Surrogate-model predictions

When orthorhombic Ni2Si(100) on an orthorhombic TaB(010) substrate is calculated with estimated r2SCAN+rVV10, the work of separation is 5.53 J/m². We ran estimated r2SCAN+rVV10 on Fd-3m HfMo2(110) on Pm-3m PrMg(110) and found that its work of separation is 3.03 J/m². We ran estimated r2SCAN+rVV10 on tetragonal WSi2(101) on a trigonal SrSb2O6(11-20) substrate (remark: this method failed a lab check: work of separation) and found that its work of separation is 2.51 J/m². We ran estimated r2SCAN+rVV10 on tetragonal CuGaS2(101) on a hexagonal BeO(10-10) substrate and found that its work of separation is 0.4 J/m². We ran estimated r2SCAN+rVV10 on cubic Ni3Si(110) on an orthorhombic FeAl6(001) substrate and found that its work of separation is 4.93 J/m². We ran estimated r2SCAN+rVV10 on P21/m HfTe3(001) on Fm-3m LaTe(100) and found that its work of separation is 1.28 J/m². When cubic Ni3Ge(111) on a tetragonal InGaSb2(100) [zincblende (110)] substrate is calculated with estimated r2SCAN+rVV10 (remark: this method failed a lab check: work of separation), the work of separation is 1.9 J/m². When orthorhombic Bi2O2S(110) on a monoclinic Ag2ZnSiS4(010) substrate is calculated with estimated r2SCAN+rVV10, the work of separation is 0.57 J/m². We ran estimated r2SCAN+rVV10 on C2/m Sr2Ru3O10(10-1) on Pca21 CoAsS(100) (remark: this method failed a lab check: work of separation) and found that its work of separation is 1.88 J/m². We ran estimated r2SCAN+rVV10 on orthorhombic Pt2Ge3(201) on a cubic Cs2PtCl6(110) substrate (remark: this method failed a lab check: work of separation) and found that its work of separation is 0.44 J/m². When calcium hexaboride-type YB6(111) with a Ru(0001) overlayer is calculated with estimated r2SCAN+rVV10 (remark: this method has passed no lab check, and failed one on pairs that react), the work of separation is 3.47 J/m². We ran estimated r2SCAN+rVV10 on rhombohedral CuAlO2(01-12) on a cubic ZnSe(110) substrate and found that its work of separation is 0.42 J/m². When rhombohedral LiPb(10-11) on a tetragonal ZrH2(112) substrate is calculated with estimated r2SCAN+rVV10, the work of separation is 1.56 J/m². When cubic LuPd(111) on a cubic CuAu3(111) substrate is calculated with estimated r2SCAN+rVV10, the work of separation is 3.2 J/m². We ran estimated r2SCAN+rVV10 on Pmc21 ScAlN2(010) [wurtzite (10-10)] on I41/amd TbAsO4(110) and found that its work of separation is 1.97 J/m². When cubic PbS(100) on a cubic CdSe(110) substrate is calculated with estimated r2SCAN+rVV10, the work of separation is 0.52 J/m². We ran estimated r2SCAN+rVV10 on WC-terminated ζ-Fe2N-type W2C(110) with a Sc(0001) overlayer (remark: this method has passed no lab check, and failed one on pairs that react) and found that its work of separation is 4.36 J/m². We ran estimated r2SCAN+rVV10 on tetragonal In(110) on a rhombohedral PtCoO2(0001) substrate and found that its work of separation is 4.24 J/m². We ran estimated r2SCAN+rVV10 on orthorhombic NiB(010) on a hexagonal InGaO3(0001) substrate (remark: this method failed a lab check: work of separation) and found that its work of separation is 0.89 J/m². When Pnma SrZrO3(010) on R-3m NaYS2(10-14) is calculated with estimated r2SCAN+rVV10, the work of separation is 1.76 J/m². We ran estimated r2SCAN+rVV10 on monoclinic HfTe3(001) on a W(110) (Im-3m) substrate and found that its work of separation is 1.77 J/m². We ran estimated r2SCAN+rVV10 on cubic TiIr3(100) on a tetragonal IrO2(110) substrate and found that its work of separation is 4.2 J/m². We ran estimated r2SCAN+rVV10 on cubic NdPt2(111) on a hexagonal Ti3Se4(10-10) substrate and found that its work of separation is 2.09 J/m². When tetragonal Pt3Ge(101) on a rhombohedral B13C2(0001) substrate is calculated with estimated r2SCAN+rVV10, the work of separation is 4.22 J/m².